Machine-learning estimates for real and hypothetical materials (not first-principles results)

[ML-HSE06] NaBrF4 [I4/mcm], Br vacancy (remark: further charges may be stable): trap level Et − Ev (0/−) = 2.64 eV